| Compound | Theory | Remark | Gate threshold voltage shift [V] |
|---|---|---|---|
| amorphous SiO2/HfO2 with an oxide layer of 75% In and 25% Be | ML-r2SCAN meta-GGA | a learned potential made the glass; this method failed a lab check; the HfO2 is largely crystalline | -0.110 |
| a-SiO₂/(Y,Cs)O_x/a-HfO₂ (Y:Cs = 75:25 in the interlayer) | ML-r2SCAN meta-GGA | a learned potential made the glass; this method failed a lab check; the HfO2 is largely crystalline | -0.789 |
| a-SiO₂/a-HfO₂ interface with HoO_x interlayer | ML-r2SCAN meta-GGA | a learned potential made the glass; this method failed a lab check; the HfO2 is largely crystalline | -0.340 |
| a-SiO₂/(Ta,Tm)O_x/a-HfO₂ (Ta:Tm = 50:50 in the interlayer) | ML-r2SCAN meta-GGA | a learned potential made the glass; this method failed a lab check; the HfO2 is largely crystalline | -0.083 |
| a-SiO₂/(Mo,In)O_x/a-HfO₂ (Mo:In = 75:25 in the interlayer) | ML-r2SCAN meta-GGA | a learned potential made the glass; this method failed a lab check; the HfO2 is largely crystalline | -0.233 |
| amorphous SiO2/HfO2 with an oxide layer of 50% Mo and 50% Ge | ML-r2SCAN meta-GGA | a learned potential made the glass; this method failed a lab check; the HfO2 is largely crystalline | -0.181 |
| SiO₂/HfO₂ (amorphous, oxide dipole layer with La/Lu = 50/50, La + Lu dose: 10.9×10¹⁴ atoms/cm²) | ML-r2SCAN meta-GGA | a learned potential made the glass; this method failed a lab check; the HfO2 is largely crystalline | -0.449 |
| amorphous SiO2/HfO2 with an oxide layer of 75% P and 25% Lu | ML-r2SCAN meta-GGA | a learned potential made the glass; this method failed a lab check; the HfO2 is largely crystalline | -0.378 |
| a-SiO₂/(In,Lu)O_x/a-HfO₂ (In:Lu = 50:50 in the interlayer) | ML-r2SCAN meta-GGA | a learned potential made the glass; this method failed a lab check; the HfO2 is largely crystalline | -0.171 |
| a-SiO₂/(Ce,Te)O_x/a-HfO₂ (Ce:Te = 50:50 in the interlayer) | ML-r2SCAN meta-GGA | a learned potential made the glass; this method failed a lab check; the HfO2 is largely crystalline | -0.630 |
| a-SiO₂/(Dy,Ce)O_x/a-HfO₂ (Dy:Ce = 75:25 in the interlayer) | ML-r2SCAN meta-GGA | a learned potential made the glass; this method failed a lab check; the HfO2 is largely crystalline | -0.437 |
| a-SiO₂/(Ho,Po)O_x/a-HfO₂ (Ho:Po = 75:25 in the interlayer) | ML-r2SCAN meta-GGA | a learned potential made the glass; this method failed a lab check; the HfO2 is largely crystalline | -0.663 |